Approximate values from a learned model for known or invented materials (not first-principles results)

ML-r2SCAN+rVV10 run on Ga2S3 [P21/m] finished: m_e* = 0.4 m₀